trigonal V2Ca2MgO8 (#147)
functional: ML-r2SCAN meta-GGA
electronic permittivity: 3.47